Neural-network predictions for materials that may not exist (not first-principles results)

compound; symmetry; case; functional; remark; result
BaYAu2Sb2; P-3m1; (01-13) surface; an ML model of the study of adsorption in HSE06+D4 (starting from r²SCAN's structures); -; adsorption energy of O by HSE06+D4 -1.07 eV
Fe(110)/YF₃(010) (β-YF3 structure); -; -; ML-r²SCAN+rVV10; this method failed a lab check; work of separation 0.56 J/m²
amorphous SiMgOx (Si:Mg = 85:15); -; -; ML-r²SCAN+rVV10; a learned potential made the glass; density 2.33 g/cm³
CoH9N12O4; P-1; -; ML-r²SCAN+rVV10; -; hole mass 8.7 m_e